Estimates for ideal, clean interfaces

{"formula": "I4/mmm TaNi2(110) on Immm Nb3B4(001)", "xc": "ML-estimated r2SCAN+rVV10", "work of separation [J/m²]": 4.5}
{"formula": "Nb3S4 (11-20) on top of Mg3BN3 (10-12)", "xc": "ML-estimated r2SCAN+rVV10", "remark": "this method failed a lab check: work of separation", "work of separation [J/m²]": 2}
{"formula": "Pd7Se4 (110) on top of AlGaN2 (110) [wurtzite (10-10)]", "xc": "ML-estimated r2SCAN+rVV10", "remark": "this method failed a lab check: work of separation", "work of separation [J/m²]": 1.7}
{"formula": "TaGe2 (10-10) on top of Nb5Se4 (100)", "xc": "ML-estimated r2SCAN+rVV10", "work of separation [J/m²]": 1.3}
{"formula": "P3121 Te(10-10) on P42/mnm MgSb2O6(100)", "xc": "ML-estimated r2SCAN+rVV10", "work of separation [J/m²]": 0.4}
{"formula": "TbN (100) on top of RbF (100)", "xc": "ML-estimated r2SCAN+rVV10", "work of separation [J/m²]": 0.4}
{"formula": "Tc (0001) on top of NdAlO3 (10-11)", "xc": "ML-estimated r2SCAN+rVV10", "remark": "this method failed a lab check: work of separation", "work of separation [J/m²]": 1.2}
{"formula": "Pnma Co2Si(001) on Ibam V6Si5(010)", "xc": "ML-estimated r2SCAN+rVV10", "work of separation [J/m²]": 4.9}